{"formula": "Ca₃Ni₄Al₄", "sg": "I4̄3m, No. 217", "xc": "ML-DFT (r2SCAN)", "fraction of daylight transmitted by a 10-nm-thick film [%]": 34.8}